A fitted model's guesses for materials that may not exist (not first-principles results).

[ML-r²SCAN] Hf8Si2Cu [C2/m]: resistivity times mean free path = 22.8 ×10⁻¹⁶ Ω m²